Y2Zn2In3 [Cmmm, No. 65], (131) surface | ML-RPBE | adsorption energy of OH by RPBE -1.56 eV
MgSc6Co3CuNi2 [Immm, No. 71] | ML-r2SCAN | bulk modulus 95 GPa
Ta35WN18 [P2_1/m, No. 11] | ML-r2SCAN | bulk modulus 307 GPa
Ti5Ir2O10 [C222_1, No. 20] | ML-r2SCAN | estimated band gap 0.00 eV
non-crystalline As38Se22Ti20Te20 | ML-r²SCAN+rVV10 (remark: a learned potential made the glass) | Young's modulus 29.1 GPa
interface between TiN(001) and X1 oxyorthosilicate-structured La2SiO5(100) | ML-r²SCAN+rVV10 with HSE06 band edges | electron barrier 1.78 eV
Y3Rh2Ge3 [Cmcm, No. 63], (001) surface | ML-r2SCAN | surface energy 1.25 J/m2
CaFe2H10 [Pc, No. 7] | ML-r²SCAN+U and HSE06 | electronic permittivity 4.85
interface between Tl(0001) and orthorhombic perovskite-structured NaTaO3(120) | ML-r²SCAN+rVV10 (remark: this method failed a lab check) | work of separation 0.31 J/m²
Sc6CoGa2 [P-62m, No. 189] | ML-r2SCAN | estimated band gap 0.00 eV
Ba4Ta2Nb4O13 [I4/mmm], (103) surface | ML-r2SCAN | work function 2.59 eV
Y11Co3H8N11 [P-1, No. 2] | ML-r2SCAN | formation energy -1.24 eV/atom